# Values estimated by a neural network (not calculations)

With ML-DFT-r2SCAN, we obtain for amorphous Cu48Al20N18Ni14 (remark: a learned potential made the glass) a volumetric mass density of 6.41 g cm⁻³.

With ML-r²SCAN+rVV10, we obtain for P-3m1 SrZn2As2(0001) on Cmc21 Ca3Ti2O7(100) (remark: this method failed a lab check) an ideal work of separation (W_sep) of 0.97 J/m2.

With ML-r²SCAN+rVV10 with HSE06 band edges, we obtain for rock-salt KH(110)/monoclinic Bi2Se3O10(110), coincidence cell 2 a barrier height for holes going from the film to the substrate of 2.04 eV.

Calculations on BL ZrNI with ML-r²SCAN+rVV10 (remark: this method failed a lab check) yield a work of adhesion (Wad) of 0.261 J/m2.

Calculations on NiTiF6 (space group R-3) with ML-r²SCAN+U yield a modulus of rigidity of 33.0 GPa.

With ML-r²SCAN+rVV10, we obtain for orthorhombic K5OFH2 (space group Immm) a CBM effective mass of 0.59 m_0.

With ML-DFT-r2SCAN, we obtain for monoclinic TlNbO2F2 (space group Cm) a formation energy of -2.70 eV per atom.

Calculations on a tetragonal Ni2PtSi(201) slab (space group P4/mbm) with ML-RPBE yield a RPBE adsorption energy of OH of -0.18 eV.

Calculations on monoclinic Y3Zn4In2 (space group C2/m) with ML-DFT-r2SCAN yield a compression modulus of 72 GPa.

Calculations on Ti at infinite dilution in hexagonal manganese metal (space group P63/mmc) with ML-DFT-r2SCAN yield an enthalpy of dissolution of the solute from its elemental form of -0.30 eV.

Calculations on trigonal YbNa3C4 (space group P-3m1) with ML-DFT-PBEsol yield a compression modulus of 35.7 GPa.

With ML-DFT-r2SCAN, we obtain for the (111) surface of Ni2RhGe (space group Fm-3m) an E_vac − EF of 4.71 eV.

Calculations on orthorhombic Sc3SiC (space group Cmcm) with ML-DFT-PBEsol yield a compression modulus of 103 GPa.

Calculations on a monoclinic IrCuAs2(112) slab (space group P21/m) with ML-r²SCAN+rVV10 yield an E_vac − EF of 4.96 eV.

Calculations on amorphous Al2O3/In2O3-doped SnO2 (8.7 mol% Al2O3 and 6.9 mol% In2O3) with ML-r²SCAN+rVV10 (remark: a learned potential made the glass) yield a volumetric mass density of 6.27 g cm⁻³.

Calculations on the interface between TiAl(101) and MgAl2O4(001) with ML-r²SCAN+rVV10 with HSE06 band edges yield a Schottky barrier height for electrons of 2.66 eV.